These calculated values have been blurred a little, so none is exact.

The work per unit area to separate the interface into two free surfaces for cubic LaCd(100)/trigonal CaSb2O6(10-11) (remark: this method failed a lab check: work of separation), according to approximate r²SCAN+rVV10, is about 4.58 J/m2.
For P in a void on the film side of the a-Ni0.50Si0.50/Si interface (sample 3, site 2, coordinated by 1 Ni and 6 Si), the approximate r²SCAN (VASP, relaxed, force limit: 0.045) dopant segregation energy referenced to the bulk is -0.12 eV.
Question: For P in a void of the film (site 3, with 5 Pt and 3 Si as neighbours) at a contact of amorphous Pt0.50Si0.50 on Si, sample 3, what is the change in electron Schottky barrier height in approximate r²SCAN (VASP, unrelaxed)? Answer: about -0.08 eV.
Entry for potassium diffusing interstitially in AlN (P6_3mc, #186, wurtzite, singly positive) (remark: r2SCAN's barrier changed by +0.34 eV from the smaller supercell to the larger, so it may not be converged in the cell's size): approximate hybrid DFT (HSE06) migration energy barrier E_m parallel to the (0 0 1) plane = 0.92 eV.
Question: For an oxygen–tin divacancy in α-SnO, what is the minimum energy found with respect to the nearest pair for charge 0 and defect–defect distance 4.24 Å in approximate DFT (r2SCAN)? Answer: 0.70 eV.
Going by approximate hybrid DFT (HSE06), the binding energy of the complex (positive means attraction) for neutral defects for a defect pair of boron substituting for germanium and fluorine in an interstitial position in zincblende SiGe (F-43m, #216, ordered mixed crystal) (remark: B_Ge–F_i(0) can rearrange into a lower defect; B_Ge–F_i can rearrange into a lower defect; F_i can rearrange into a lower defect) should be 1.72 eV.
System: a defect pair of nitrogen substituting for carbon and a carbon vacancy in 4H-SiC (P6_3mc, #186); functional: approximate DFT (r2SCAN); minimum energy found with respect to the nearest pair for charge +1 and defect–defect distance 4.35 Å: about 0.3 eV.
